Machine-learning estimates, not calculations

estimated hybrid DFT (HSE06) predicts that a Na_Hf-Ca_Hf pair in hafnium(IV) oxide in Pca21, orthorhombic (remark: shallow levels aren't counted) has a (−/3−) defect level above the top of the valence band of 1.54 eV.

ML-predicted hybrid DFT (HSE06) gives a Sc_Sn-Be_Sn pair in rutile tin(IV) oxide (remark: shallow levels aren't counted) a (2−/3−) defect level above the top of the valence band of 2.23 eV.

estimated hybrid DFT (HSE06) predicts that a Cl_i-Mg_C pair in carbon in Fd-3m, cubic (remark: shallow levels aren't counted) has an acceptor ionization energy (0/−) of 2.66 eV.

ML-hybrid DFT (HSE06) gives a Sc_Si-P_Si pair in sinoite (disilicon dinitride oxide) (remark: shallow levels aren't counted) a (2−/4−) defect level above the top of the valence band of 6.58 eV.

ML-hybrid DFT (HSE06) predicts that a Li_i-Ag_Si pair in elemental silicon (remark: shallow levels aren't counted) has an acceptor ionization energy (0/−) of 0.77 eV.

surrogate hybrid DFT (HSE06) predicts that F on O's site next to interstitial Cr in InGaZnO4 in P2/m (an ordered alloy) (remark: shallow levels aren't counted) has a (3+/2+) defect level above the top of the valence band of 1.57 eV.

ML-predicted hybrid DFT (HSE06) predicts that a N_i-Li_In pair in cubic diindium trioxide (remark: shallow levels aren't counted) has a (+/0) defect level above the top of the valence band of 1.6 eV.

surrogate hybrid DFT (HSE06) gives Cu on Ga's site next to interstitial Cl in zinc-blende GaAs in F-43m (remark: shallow levels aren't counted) an acceptor ionization energy (0/−) of 0.23 eV.